None of the values below was calculated or measured; each is a machine-learned estimate of what the named method would yield. Some random noise has been added.

The bulk-to-interface segregation energy obtained with ML-r2SCAN for Sb occupying one Si site at the Si3Ge(001) face beneath a layer of amorphous Ta0.8B0.2O2.3 (remark: an idealized interface; a learned potential made the glass) is -0.83 eV.
The segregation energy per atom (most stable interface position minus a position inside the semiconductor) obtained with ML-r2SCAN for the vanadium interstitial at the interface of LaGe on SiGe(110) (remark: an idealized interface) is -1.51 eV.
Method: ML-r2SCAN; property: segregation energy (best interface site versus semiconductor bulk, negative values favour pile-up); structure: an extra Zr atom between lattice sites at an interface site in the LaTe/SiGe(001) stack (remark: an idealized interface); value: -2.01 eV.
In this work, the best-site segregation energy for the Li_i defect where Ir2Si meets Ge(001) (remark: an idealized interface) at the ML-r2SCAN level is -1.0 eV.
For a system consisting of Fe at an interstitial site at the junction of Au (fcc) and Si(110) (remark: an idealized interface), the ML-r2SCAN interfacial dopant segregation energy is -1.24 eV.
This section concerns the Ag interstitial at the interface of GdSi2 on Si(110) (remark: an idealized interface), whose minimum segregation energy (interface minus semiconductor interior, at the most favourable site) in ML-r2SCAN is -2.7 eV.
The ML-r2SCAN functional places the best-site segregation energy for an extra Cl atom between lattice sites at the interface between amorphous Nb2O5 and Si(001) (remark: an idealized interface; a learned potential made the glass) at about -4.8 eV.
Applied to one B atom in place of a host Si atom located at the Si(001)/RhBi (relaxed from COD 9008914) boundary (remark: an idealized interface), ML-r2SCAN gives the interface segregation energy (referenced to the dopant inside the semiconductor, negative if the best interface site attracts it) as -0.4 eV.
The value we adopt for the ML-r2SCAN segregation energy (minimum dopant energy over interface sites minus its energy within the semiconductor) of one Zn atom in an interstitial position in the interfacial region of Y5Ge3 (Mn5Si3 type)/Si(001) (remark: an idealized interface) is -1.47 eV.
For the energy of segregation (dopant at the optimal interface site minus dopant in the semiconductor) of Ta at an interstitial site in the interfacial region of VGe2/SiGe(001) (remark: an idealized interface), ML-r2SCAN yields -3.1 eV.
The ML-r2SCAN functional places the interface segregation energy (lowest-energy interface site minus semiconductor bulk site) for the B_i defect located at the Ge(111)/Nb5Si3 boundary (remark: an idealized interface) at about -2.7 eV.
Note on interstitial Mn located at the Si(001)/PdGe boundary (remark: an idealized interface): segregation energy per atom (most stable interface position minus a position inside the semiconductor) with ML-r2SCAN is -1.77 eV.
[ML-r2SCAN] The segregation energy (best interface site versus semiconductor bulk, negative values favour pile-up) for the Cu_i defect placed at the amorphous Dy0.6Hf0.4O1.7-on-SiGe3(001) interface (remark: an idealized interface; a learned potential made the glass) is -1.1 eV.
Going by ML-r2SCAN, the best-site segregation energy for S substituting for Si at the interface of Si(001) with an overlayer of ScP (relaxed from COD 2310238) (remark: an idealized interface) should be -1.55 eV.
Note that the ML-r2SCAN segregation energy for substitutional Sn on the Si site at the YB12 (relaxed from COD 2310102)/SiGe(110) interface (remark: an idealized interface) is 0.3 eV.
We consider a substitutional C atom at an interface site in the Be/Ge(111) stack (remark: an idealized interface), for which the ML-r2SCAN solute segregation energy (energy with the dopant at its preferred interface site less that with it in the semiconductor) is about -0.8 eV.
